Surrogate-model predictions

Calculations on Fm-3m ThSe(100) on Pm-3m Ni3Si(100) with estimated r2SCAN+rVV10 yield a work of interfacial separation of 3.04 J m-2.
With estimated r2SCAN+rVV10, we obtain for a film of face-centered cubic Au (111) on orthorhombic LaBO3 (011) (remark: this method failed a lab check: work of separation) a work of interfacial separation of 0.61 J m-2.
With estimated r2SCAN+rVV10, we obtain for a film of cubic LaMg (111) on cubic AcH2 (111) a work of interfacial separation of 1.23 J m-2.
Calculations on a film of orthorhombic IrSi (101) on cubic Cs2GeF6 (111) with estimated r2SCAN+rVV10 (remark: this method failed a lab check: work of separation) yield a work of interfacial separation of 0.29 J m-2.